Cs2HfO2(O2) (space group Cmcm), at 300 K
functional: ML-r²SCAN
phonon thermal conductivity of the isotopically pure crystal: 1.12 W/m·K

TaCr3InSb3O16 (space group I41md)
functional: ML-r²SCAN
E_f: -2.11 eV/atom

Hg0.125Zn0.875S0.375Te0.625–In0.625Al0.375P heterointerface grown on GaAs(001)
functional: ML-HSE06 + SOC
remark: this method failed a lab check
barrier height for holes going from the first layer to the second layer: 0.61 eV

TmAgTe2 (space group Cmce)
functional: ML-r²SCAN+rVV10
compression modulus: 51.5 GPa

amorphous Fe76Ta24 oxide
functional: ML-r²SCAN with HSE06's shift
remark: a learned potential made the glass; this method failed a lab check
predicted Tauc-plot optical bandgap: 4.07 eV

Cr3As7 (space group Im-3m)
functional: ML-r²SCAN
E_f: -0.05 eV/atom

Y4Zn3Ge (space group R-3m)
functional: ML-r²SCAN
predicted band gap: 0.00 eV

Zn0.0625Mg0.9375S0.4375Se0.5625/In0.1875Al0.8125As on GaAs(001)
functional: ML-HSE06 + SOC
remark: this method failed a lab check
barrier height for holes going from the first layer to the second layer: -1.71 eV

silicon aluminum oxynitride glass (Al/(Si+Al) = 0.4, N/(N+O) = 0.28)
functional: ML-r²SCAN with HSE06's shift
remark: a learned potential made the glass; this method failed a lab check
predicted Tauc-plot optical bandgap: 5.55 eV

La2Si2O7 (lanthanum pyrosilicate) (space group C2/m)
functional: ML-HSE
predicted band gap: 6.15 eV

CaFe2 (space group P63/mmc)
functional: ML-r²SCAN
unscreened plasma frequency: 3.13 eV

Tl2PdBr5 (space group Cmcm)
functional: ML-r²SCAN+rVV10
unscreened plasma frequency: 1.90 eV

Bi7TaO16 (space group P-1), at 300 K
functional: ML-r²SCAN
phonon thermal conductivity of the isotopically pure crystal: 1.59 W/m·K

C18H12F4Br2N2 (space group P-1)
functional: ML-r²SCAN+rVV10
effective mass (holes): 6.8 m_e

Nd4InSe3 (space group I4/mmm)
functional: ML-r²SCAN
remark: 4f levels left out
predicted band gap: 0.00 eV

Li10Lu10O19 (space group Imm2)
functional: ML-r²SCAN
predicted band gap: 1.27 eV

LiScAg4Ga2 (10-11) (space group R-3m)
functional: ML-r²SCAN
work function: 3.66 eV

Cd3Si deposited on HfSiO4
functional: ML-r²SCAN
remark: a learned potential made the glass; this method failed a lab check
effective workfunction Φ_eff: 4.11 eV

Cs2KAsO4 (space group Cmc21)
functional: ML-DD-RSH-CAM with spin-orbit coupling
predicted band gap: 7.97 eV

CuAu(101)/orthorhombic perovskite-structured LaInO3(100)
functional: ML-r²SCAN+rVV10 with HSE06 band edges
barrier height ΦBn: 1.82 eV

LiBi (space group Pm-3m)
functional: ML-r²SCAN
direction-averaged coefficient of linear thermal expansion (CLTE) at 300 K: 29.5 ×10⁻⁶ K⁻¹

LaMnNi2P11Ir (space group P21/c)
functional: ML-r²SCAN
remark: without LO-TO splitting
highest optical phonon frequency at Γ: 481 1/cm

Cs3LaY2S6 (space group C2/m)
functional: ML-r²SCAN+rVV10
effective mass (holes): 1.20 m_e

Ba3Sm2HoIr3 (space group Pm)
functional: ML-r²SCAN
unscreened plasma frequency: 2.01 eV